Estimated by a model fitted to DFT

Pnma Sr2Si(001) on P63mc ZnO(10-10) by ML-predicted r2SCAN+rVV10 => work of separation per unit area 1.59 J m⁻²
Mo3Si(110)/Lu2Ti2O7(110) interface by ML-predicted r2SCAN+rVV10 (remark: this method failed a lab check: work of separation) => work of separation per unit area 1.74 J m⁻²
Pnma Nb2C(100) on Fm-3m ScSe(100) by ML-predicted r2SCAN+rVV10 => work of separation per unit area 1.92 J m⁻²
Fm-3m ZrN(100) on I41/amd Mo2N(001) by ML-predicted r2SCAN+rVV10 => work of separation per unit area 2.33 J m⁻²
Cmcm HfGe2(010) on Fm-3m MgO(100) by ML-predicted r2SCAN+rVV10 (remark: this method failed a lab check: work of separation) => work of separation per unit area 0.67 J m⁻²
Hf3Al3C5(0001)/BaMoO4(101) interface by ML-predicted r2SCAN+rVV10 (remark: this method failed a lab check: work of separation) => work of separation per unit area 1.53 J m⁻²
body-centered cubic W(100)/Cu3AsS4(110) interface by ML-predicted r2SCAN+rVV10 (remark: this method failed a lab check: work of separation) => work of separation per unit area 3.38 J m⁻²
R-3m PtCoO2(0001) on P42/mnm TaO2(100) by ML-predicted r2SCAN+rVV10 => work of separation per unit area 3.9 J m⁻²
Pt2Si(101)/V2C(111) interface by ML-predicted r2SCAN+rVV10 => work of separation per unit area 3.57 J m⁻²
LaLuO3(100)/K2Te(110) interface by ML-predicted r2SCAN+rVV10 => work of separation per unit area 0.92 J m⁻²
Pnma Ru2Si(001) on Pm-3n Nb3Ge(100) by ML-predicted r2SCAN+rVV10 => work of separation per unit area 4.59 J m⁻²
TaAs(001)/HfSiO4(101) interface by ML-predicted r2SCAN+rVV10 (remark: this method failed a lab check: work of separation) => work of separation per unit area 1.77 J m⁻²
Pm-3m HfRu(111) on P63/mmc Co(0001) by ML-predicted r2SCAN+rVV10 => work of separation per unit area 3.95 J m⁻²
Fm-3m CdO(100) on I4/mmm Sr2TiO4(001) by ML-predicted r2SCAN+rVV10 => work of separation per unit area 0.99 J m⁻²
Nb3Sn(110)/HoTl(110) interface by ML-predicted r2SCAN+rVV10 => work of separation per unit area 3.16 J m⁻²
Pm-3m PaIr3(111) on P42/mnm MoO2(101) by ML-predicted r2SCAN+rVV10 => work of separation per unit area 3.09 J m⁻²